These calculated values have been blurred a little, so none is exact.

What does approximate r2SCAN (Ansatz, on a learned potential's structure, mesh ang: 32) give for the segregation energy per defect of a (11-21) grain boundary in Ru with C in hole 1? about -0.4 eV.
Q: What is the approximate dielectric-dependent hybrid with spin–orbit coupling electron barrier from the first layer into the second for β-Al0.75In0.25GaO3/β-Ga2O3 on β-Al0.75Ga1.25O3(010)? A: about -0.39 eV.
For the gallium–vacancy pair moving on the aluminum sublattice in corundum Al2O3 (triply negative), we find the approximate DFT-HSE06 top of the highest hop in which the guest moves to be 2.05 eV.
For the hole barrier from the first layer into the second of a Si0.125Ge0.875/AlAs heterostructure on a (110) Ge substrate, approximate HSE06 with spin–orbit coupling yields 1.1 eV.
Applied to an In0.5Al0.5P/In0.125Al0.375Ga0.5As heterostructure on a (110) GaAs substrate, approximate HSE06 with spin–orbit coupling gives the electron barrier from the first layer into the second as about 0.26 eV.
